{"formula": "Mg2Zr", "sg": "No. 189", "xc": "ML-DFT-r2SCAN", "Drude plasma frequency [eV]": 2.6}